About these data: all values are estimated by a machine-learned model of the named method and are neither calculated nor measured. Some random noise has been added.

The ML-HSE06 number for the binding energy (isolated defects minus complex) for neutral defects of Bi on C's site next to Y on C's site in C (Fd-3m) is 3.61 eV.
With the ML-HSE06 functional, the association energy (positive if bound) for neutral defects for a Pd–Si defect pair (Pd_{Hf}–Si_{Hf}) in monoclinic ZrHfO4 (Pc, an ordered alloy) works out to about 1.26 eV.
At the ML-HSE06 level, the binding energy for the nearest-neighbour pair of an adsorbed cobalt atom and silicon substituting for Se in WSe2 monolayer (remark: all defects neutral) is about 2.69 eV.
Based on ML-HSE06, the defect-pair binding energy (all species neutral, positive for attraction) for the hydrogen-on-S substitution and the hydrogen adatom on neighbouring sites in WS2 monolayer is estimated at 1.83 eV.
ML-HSE06 association energy for neutral defects (energy released on pairing) for a complex of hydrogen in an interstitial position and gold in an interstitial position in corundum (Al2O3): 3.3 eV.
Evaluating the binding energy E$_b$ (isolated defects minus complex) for neutral pair from neutral constituents for a Cl atom occupying an O lattice site next to a vanadium atom occupying an Y lattice site in cubic Y$_2$O$_3$ (Ia$\bar{3}$) with ML-HSE06 gives about 0.1 eV.
The ML-HSE06 data give the pair binding energy for substitutional gold on the Te site and a single scandium adatom side by side in MoTe2 monolayer (remark: all defects neutral) as 1.6 eV.
